# Properties predicted by machine learning (not first-principles results)

* Al3Sc(111) on Nb2O5(111) (B-type pentoxide structure): ML-r²SCAN+rVV10 (remark: this method failed a lab check) work of separation W_sep 1.43 J m-2
* Ag(111) on NbC(001) (rock salt structure): ML-r²SCAN+rVV10 (remark: this method failed a lab check) work of separation W_sep 1.62 J m-2
* BN(0001) (layered boron nitride type) covered by Na(110): ML-r²SCAN+rVV10 (remark: this method failed a lab check) work of separation W_sep 0.20 J m-2
* β-YF3-type YF₃(111) covered by Cd(0001): ML-r²SCAN+rVV10 (remark: this method failed a lab check) work of separation W_sep 0.39 J m-2
* scheelite-type BaWO₄(001) covered by Al(001): ML-r²SCAN+rVV10 (remark: this method failed a lab check) work of separation W_sep 0.59 J m-2
* ilmenite-type ZnTiO₃(10−14) covered by TiAl(101): ML-r²SCAN+rVV10 (remark: this method failed a lab check) work of separation W_sep 2.11 J m-2
* NiAl(110) on KCl(110) (rock salt structure): ML-r²SCAN+rVV10 (remark: this method failed a lab check) work of separation W_sep 0.33 J m-2
* Si-terminated X1 oxyorthosilicate-type La₂SiO₅(010) covered by Cr(110): ML-r²SCAN+rVV10 (remark: this method failed a lab check) work of separation W_sep 1.39 J m-2
* scheelite-type CaWO₄(001) covered by Cu₃Au(111): ML-r²SCAN+rVV10 (remark: this method failed a lab check) work of separation W_sep 0.49 J m-2
* B-type pentoxide-type Ta₂O₅(110) covered by Zn(0001): ML-r²SCAN+rVV10 (remark: this method failed a lab check) work of separation W_sep 0.70 J m-2
* berlinite-type AlPO₄(10−12) covered by TiAl(101): ML-r²SCAN+rVV10 (remark: this method failed a lab check) work of separation W_sep 1.10 J m-2
* Si-terminated W5Si3-type Mo₅Si₃(110) covered by Sn(100): ML-r²SCAN+rVV10 (remark: this method failed a lab check) work of separation W_sep 1.54 J m-2